Learned estimates of DFT results for materials that may not exist

With ML-r²SCAN, we obtain for CsTlTiF₆ (P312) a predicted band gap E_g of 4.3 eV.